Estimates from a network trained on simulations (not simulated directly)

Calculations on Sc5Si3 on c-BN(110) with ML-r2SCAN with HSE06 band edges (remark: this method failed a lab check) yield an electron barrier height of 2.92 eV.

With ML-r2SCAN, we obtain for triclinic BaZn3SeO5 (#1) a high-frequency dielectric constant ε_∞ (r2SCAN) of 3.79.

With ML-r2SCAN+rVV10, we obtain for P21212 Pd7Se4(010) on Fm-3m NaBr(100) (remark: this method failed a lab check) a separation work of 0.62 J/m².

Calculations on a lithium-for-scandium substitution (Li_Sc) in orthorhombic scandium orthoaluminate (#62) with ML-r2SCAN with HSE06 band edges (remark: further charges may be stable) yield an E(+1/0) - E_VBM of 0.81 eV.

Calculations on tetragonal Rb3Ca2F7 (#136) with ML-r2SCAN yield an effective mass of holes of 13.4 mₑ.

With ML-r2SCAN+rVV10, we obtain for hexagonal RhInSb2 (#194) an estimated band gap of 0.00 eV.

With ML-r2SCAN, we obtain for monoclinic Sc2Zr3FeN6 (#12) a Drude plasma frequency of 3.03 eV.

With ML-r2SCAN, we obtain for amorphous Fe89B8Hf3 (remark: a learned potential made the glass) a density (d) of 7.90 g/cc.

With ML-r2SCAN, we obtain for K2Ta3Fe4Cu3S6O6 (P63/mcm) a formation energy from the elements of -1.49 eV per atom.

With ML-r2SCAN, we obtain for orthorhombic Na2Cd(PO4)F (#62) (remark: without LO-TO splitting) a highest-frequency Γ mode without LO–TO splitting of 1114 cm⁻¹.

With ML-r2SCAN, we obtain for orthorhombic Y3ZnN (#63) (remark: without LO-TO splitting) a highest-frequency Γ mode without LO–TO splitting of 390 cm⁻¹.

With ML-HSE06 with spin–orbit coupling, we obtain for a Ga0.9375In0.0625N/Zn0.75Cd0.25O heterostructure, pseudomorphic on ZnO(0001) (remark: this method failed a lab check) an E_v(In0.0625Ga0.9375N) - E_v(Cd0.25Zn0.75O) of -0.13 eV.

With ML-r2SCAN, we obtain for the (010) surface plane of triclinic Rb2Li2SiO4 (#2) (from the bulk band edges) an ionization potential (IP) of 3.27 eV.

Calculations on a crystalline NbC electrode on ZrO2, with 7 O/nm² at the interface with ML-r2SCAN (remark: a learned potential made the glass; this method failed a lab check) yield an effective workfunction Φ_eff of 4.03 eV.

With ML-r2SCAN, we obtain for tetragonal ordered PbZr0.75Ti0.25O3 (#107) (remark: without LO-TO splitting) a highest-frequency Γ mode without LO–TO splitting of 799 cm⁻¹.

Calculations on amorphous SiO2/HfO2 with an oxide layer of 75% B and 25% Ho with ML-r2SCAN (remark: a learned potential made the glass; this method failed a lab check; the HfO2 is largely crystalline) yield a threshold voltage shift ΔV_th of -0.215 V.

Calculations on As29Se56Si15 glass with ML-r2SCAN+rVV10 (remark: a learned potential made the glass) yield a density (d) of 3.90 g/cc.

With ML-HSE06, we obtain for a germanium antisite on the phosphorus site (Ge_P) in monoclinic Sr2GaGeP (#11) (remark: further charges may be stable) an E(0/−1) - E_VBM of 0.33 eV.

Calculations on a sulfur antisite on the beryllium site (S_Be) in orthorhombic Be2SiS4 (#31) with ML-HSE06 (remark: further charges may be stable) yield an E(+1/0) - E_VBM of 0.93 eV.

With ML-r2SCAN with HSE06's shift, we obtain for amorphous Zr55Al45 oxynitride with 44% N (remark: a learned potential made the glass; this method failed a lab check) an estimated optical band gap E_g from the Tauc plot of 3.44 eV.

Calculations on double perovskite LiSm2OsO6 with ML-HSE06 (remark: 4f levels left out) yield an estimated band gap of 2.53 eV.

With ML-r2SCAN, we obtain for cubic Mg31SnO32 (#221) a high-frequency dielectric constant ε_∞ (r2SCAN) of 3.23.

With ML-r2SCAN, we obtain for trigonal CoGe3PtO8 (#157) an effective mass of holes of 7.0 mₑ.

Calculations on trigonal KTlCdCl6 (#149) with ML-HSE06 yield an estimated band gap of 3.65 eV.